{"formula": "BaNpTaN₆", "sg": "P3̄1c", "xc": "ML-DFT-r2SCAN", "in-plane (ab) electron effective mass [m_e]": 6.9}
{"formula": "Ca₃Cu₂Ru", "sg": "P2₁/m", "xc": "ML-DFT-r2SCAN", "magnetization M [μ_B/atom]": 0.001}
{"formula": "CuMnAu₂O₆", "sg": "P2₁", "xc": "ML-r2SCAN+U shifted to the HSE06 gap", "refractive index nc at 589 nm": 3.30}
{"formula": "TaMnB2OsGe", "sg": "Cmc21", "xc": "ML-r2SCAN+rVV10", "crystal density [g/cm^3]": 12.4}
{"formula": "Cs₃LiPa₄H₂₄", "sg": "R3̄", "xc": "ML-r2SCAN shifted to the HSE06 gap", "index of refraction at 589 nm for light polarized perpendicular to the c-axis": 2.23}
{"formula": "CuTa3O8", "sg": "C2/m", "case": "at 300 K", "xc": "ML-r2SCAN+U", "median lifetime of the phonons responsible for heat conduction [ps]": 4.9}
{"formula": "TaNbSi4", "sg": "Amm2", "xc": "ML-DFT-r2SCAN", "Debye temperature [K]": 596}
{"formula": "Sc₂HfSiO₄(AsO₄)₂", "sg": "Imma", "xc": "ML-r2SCAN shifted to the HSE06 gap", "Δn (long-wavelength limit)": 0.057}
{"formula": "NaHf₆N₇", "sg": "P1̄", "case": "neutral vacancy on the nitrogen sublattice (V_N)", "xc": "ML-DFT-r2SCAN", "net magnetic moment of the vacancy supercell relative to the pristine supercell [Bohr magnetons]": 0.000}
{"formula": "Ba₂BiScS₅", "sg": "Cmc2₁", "xc": "ML-r2SCAN+rVV10", "c-axis hole mass mh,c [m_e]": 0.88}
{"formula": "ZnSbTe₄Pd₂", "sg": "P2₁/m", "xc": "ML-r2SCAN+rVV10", "vF,rms [×10⁵ m/s]": 4.83}
{"formula": "CeAl3Fe2Sb2", "sg": "F-43m", "xc": "ML-DFT-r2SCAN", "Debye temperature ΘD based on the mean phonon frequency ⟨ω⟩ [K]": 357}